Machine-learning estimates for materials that may not exist (not calculations)

Q: What does ML-HSE06 + spin-orbit coupling give for the junction between InP and In0.4375Al0.1875Ga0.375As0.375P0.625 grown on InP(110) (remark: this method failed a lab check)?
A: The VBO (first layer − the second layer) is -0.20 eV.

Task: estimate the ML-HSE06 + spin-orbit coupling result for the junction between Cd0.8125Zn0.1875Se and Ga0.75In0.25P grown on AlP(001) (remark: this method failed a lab check).
Answer: VBO (first layer − the second layer) -0.08 eV

Task: estimate the ML-HSE06 + spin-orbit coupling result for the junction between Ga0.875Al0.125As and Sn0.03125Si0.96875 grown on Si(001) (remark: this method failed a lab check).
Answer: VBO (first layer − the second layer) 0.31 eV

Q: What does ML-HSE06 + spin-orbit coupling give for the junction between Al0.6875Ga0.3125As0.75P0.25 and Mg0.75Cd0.25S grown on InP(001) (remark: this method failed a lab check)?
A: The VBO (first layer − the second layer) is 1.84 eV.

Q: What does ML-HSE06 + spin-orbit coupling give for the junction between In0.6875Al0.3125P0.625Sb0.375 and AlSb grown on In0.6875Ga0.3125As(001) (remark: this method failed a lab check)?
A: The VBO (first layer − the second layer) is -0.27 eV.

Q: What does ML-HSE06 + spin-orbit coupling give for Hg0.6875Cd0.3125Te/InSb on CdTe(110) (remark: this method failed a lab check)?
A: The VBO (first layer − the second layer) is -0.29 eV.

Task: estimate the ML-HSE06 + spin-orbit coupling result for the junction between In0.6875Ga0.3125As0.8125P0.1875 and In0.875Al0.125As0.0625P0.9375 grown on In0.1875Al0.8125As(001) (remark: this method failed a lab check).
Answer: VBO (first layer − the second layer) 0.48 eV

Q: What does ML-HSE06 + spin-orbit coupling give for the junction between Sn0.03125Si0.96875 and Ge grown on InP(110) (remark: this method failed a lab check)?
A: The VBO (first layer − the second layer) is -0.47 eV.

Q: What does ML-HSE06 + spin-orbit coupling give for ZnS0.25Se0.6875Te0.0625/Si0.59375Ge0.40625 on Ge0.9Sn0.1(001) (remark: this method failed a lab check)?
A: The VBO (first layer − the second layer) is -0.98 eV.

Q: What does ML-HSE06 + spin-orbit coupling give for GaAs/Zn0.4375Cd0.1875Mg0.375Se0.5625Te0.4375 on CdS0.75Se0.25(001) (remark: this method failed a lab check)?
A: The VBO (first layer − the second layer) is 0.75 eV.

Q: What does ML-HSE06 + spin-orbit coupling give for the junction between Al0.625Ga0.375P0.625Sb0.375 and Al0.6875In0.3125P grown on GaAs(001) (remark: this method failed a lab check)?
A: The VBO (first layer − the second layer) is 0.88 eV.

Task: estimate the ML-HSE06 + spin-orbit coupling result for GaAs0.625P0.375/Zn0.875Mg0.125Se on GaAs(001) (remark: this method failed a lab check).
Answer: VBO (first layer − the second layer) 0.89 eV

Q: What does ML-HSE06 + spin-orbit coupling give for Zn0.1875Cd0.5625Mg0.25S0.9375Te0.0625/Hg0.3125Zn0.6875Se on GaSb(001) (remark: this method failed a lab check)?
A: The VBO (first layer − the second layer) is -0.56 eV.

Q: What does ML-HSE06 + spin-orbit coupling give for the junction between Si and ZnTe0.5S0.5 grown on Ge(110) (remark: this method failed a lab check)?
A: The VBO (first layer − the second layer) is 0.43 eV.

Q: What does ML-HSE06 + spin-orbit coupling give for the junction between In0.6875Al0.25Ga0.0625P and Mg0.8125Zn0.1875S grown on In0.8125Al0.1875P(001) (remark: this method failed a lab check)?
A: The VBO (first layer − the second layer) is 1.57 eV.

Q: What does ML-HSE06 + spin-orbit coupling give for the junction between Ga0.6875In0.3125As and Al0.75In0.25P grown on GaAs(110) (remark: this method failed a lab check)?
A: The VBO (first layer − the second layer) is 0.99 eV.

Q: What does ML-HSE06 + spin-orbit coupling give for Zn0.375Cd0.625Se/Al0.75Ga0.25As0.5Sb0.5 on CdS(001) (remark: this method failed a lab check)?
A: The VBO (first layer − the second layer) is -1.02 eV.

Q: What does ML-HSE06 + spin-orbit coupling give for the junction between MgTe0.8125S0.1875 and Hg0.5Mg0.5Se0.4375Te0.5625 grown on MgTe(110) (remark: this method failed a lab check)?
A: The VBO (first layer − the second layer) is -0.39 eV.

Task: estimate the ML-HSE06 + spin-orbit coupling result for the junction between Ga0.6875In0.3125P and Al0.1875Ga0.8125As0.75P0.25 grown on GaAs(001) (remark: this method failed a lab check).
Answer: VBO (first layer − the second layer) -0.22 eV

Q: What does ML-HSE06 + spin-orbit coupling give for the junction between Ga0.625In0.375Sb and InAs grown on InAs(001) (remark: this method failed a lab check)?
A: The VBO (first layer − the second layer) is 0.75 eV.

Task: estimate the ML-HSE06 + spin-orbit coupling result for AlAs0.4375P0.5625/In0.125Al0.75Ga0.125As0.625P0.375 on GaAs(001) (remark: this method failed a lab check).
Answer: VBO (first layer − the second layer) -0.19 eV

Q: What does ML-HSE06 + spin-orbit coupling give for the junction between ZnTe0.9375Se0.0625 and Al0.4375Ga0.5625As0.0625Sb0.9375 grown on ZnTe(001) (remark: this method failed a lab check)?
A: The VBO (first layer − the second layer) is -0.58 eV.

Task: estimate the ML-HSE06 + spin-orbit coupling result for MgSe/Si0.34375Ge0.65625 on Ge(110) (remark: this method failed a lab check).
Answer: VBO (first layer − the second layer) -2.07 eV

Task: estimate the ML-HSE06 + spin-orbit coupling result for the junction between MgSe and Al0.5In0.5As grown on In0.5Ga0.5As(001) (remark: this method failed a lab check).
Answer: VBO (first layer − the second layer) -1.65 eV